Approximate values from a learned model for materials that may not exist:

crystal  space group  theory  bare plasma frequency ω_pl [eV]
Pb6Sb3Sn  #8  ML-r2SCAN+rVV10  3.25
CsS2Yb  #166  ML-r2SCAN+rVV10  0.74